Estimates, from a fitted model

For each compound: ML-estimated highest zone-centre phonon frequency [cm^-1]; ML-estimated melting point [K]; ML-estimated bulk modulus K [GPa]; ML-estimated volume per atom [Å³]
Bi4Cl2O5: 565, 1039, 44, 18.63
SrPb2C2O6F2: 1371, 1149, 67, 13.50
MgSn(GeO3)3 (No. 188): 948, 1707, 130, 13.09
FeSb2Se4: 247, 876, 32, 24.8
Ti1.96Ta0.04C2.949: 942, 2501, 230, 9.95
La0.5Y0.5Br3: 194, 974, 27, 31.1
BaMnTeO6: 708, 1681, 90, 14.45
ZnP0.96Se0.04S3: 591, 972, 34, 20.5
Co4O3 (No. 141): 547, 1597, 170, 10.19
CuN2O: 1752, 553, 25, 12.52
Ba6ZrO8: 493, 2100, 80, 20.0
Cs2ZnI4: 162, 736, 9, 47.1
CoCl2O6: 1208, 488, 23, 14.03
fluorine (F): 1108, 78.0, 4.0, 15.15
La0.96Eu0.04H3O3 (No. 176): 3697, 940, 57, 9.94
magnesium peroxide (MgO2): 889, 1713, 150, 9.47
Cs2NaMnN6F6: 1448, 645, 24, 17.39
BaZr(VO4)2: 969, 1808, 53, 16.02
Ba2Si0.03Ge0.97O4 (No. 148): 797, 1894, 76, 17.00
Ba2SrTeO6: 745, 2292, 110, 15.84
Sr2PrHo3Nb4O18: 859, 1978, 130, 13.37
Ba0.46Cu0.54Lu2O4: 702, 2238, 140, 13.16
NaGaH2CO5: 3116, 890, 49, 10.15
SrBH5: 2461, 991, 30, 10.52
In5C3N: 848, 1065, 100, 16.35
Cs3NdAs2: 183, 1083, 17, 41.7
Hf5Re3Sn3Te6S8: 355, 1534, 47, 24.1
YbB2Rh2C: 1125, 1845, 200, 11.83
Hf0.85Zr0.15SiO4: 1025, 2183, 240, 10.85
CaY2F8: 493, 1340, 90, 12.69
KSrCdMoF9: 596, 978, 48, 15.08
Na14Re3MoNO19: 906, 1039, 48, 13.01